ML-r²SCAN gives Al14 Bi1 Ga1 (space group P-421m) a daylight through a 10 nm film of 9 %. ML-r²SCAN gives Ba8 Ga3 Ni3 Pt16 Ti1 Zn9 (space group P-42m) an interband ε2 (1 eV) of 34. ML-r²SCAN gives Ir4 Ni1 Pd3 (space group I4/mmm) a Poisson ratio of 0.31. ML-r²SCAN predicts that As4 Ba1 Ga8 (space group I4/m) has an interband ε2 (3 eV) of 22. ML-r²SCAN predicts that O7 Pt1 V2 (space group Pa-3) has an electron Frohlich coupling of 1.0. ML-r²SCAN with HSE06 band edges predicts that Mo on 6H-SiC(0001) (remark: this method failed a lab check) has a hole barrier of 1.9 eV. ML-r²SCAN+rVV10 predicts that Co3 In1 S2 Sb1 (space group I4) has a resistivity times mean free path of 50 ×10⁻¹⁶ Ω m². ML-r²SCAN+rVV10 gives K2OsBr6 (space group I4/mmm) a cohesive energy with spin-orbit coupling of 3.0 eV/atom. ML-r²SCAN+U predicts that Al1 Mn1 O4 (space group I41md) has a resistivity times mean free path of 53 ×10⁻¹⁶ Ω m². ML-r²SCAN predicts that Hg1 O2 Rb2 (space group I4/mmm) (T = 300 K) has a four phonon percent of heat carrying phonons scattering of 17. ML-r²SCAN+SOC predicts that InFeF4 (space group C2/c) has a conduction spin splitting coefficient α of 0.000 eV Å. ML-HSE06+SOC gives the AlGaAs (Al fraction 0.25)/ZnS0.375Se0.3125Te0.3125 interface, strained to In0.125Ga0.875As (110) a predicted first layer's gap of 1.5 eV.